* Ni2SiSe4 [Pm]: ML-r2SCAN+rVV10 Fermi-level density of states 0.242 per eV per atom
* Ga3ScO6 [No. 15]: ML-DFT-r2SCAN estimated minimum vertical gap between the valence and conduction bands 3.55 eV
* MnNi2Se2S [F-43m]: ML-r2SCAN+rVV10 Fermi-level density of states 0.448 per eV per atom
* orthorhombic SrZrO3(001)/NiWO4(010) junction: ML-r2SCAN+rVV10 interface dipole -0.67 eV
* Eu2B12Mo8N5 [R-3m]: ML-DFT-r2SCAN reflectance at the local minimum of the reflection spectrum 43.4 %
* FeIn2PdC [No. 123]: ML-DFT-r2SCAN elastic stiffness constant C13 65 GPa
* Y2InFe3 [No. 69]: ML-DFT-r2SCAN Im ε_inter at ħω = 1.5 eV 23.3
* ordered Mg0.375Zn0.125Cd0.125Hg0.375Te [No. 1]: ML-GW (G0W0@r2SCAN) estimated direct band gap with SOC 1.60 eV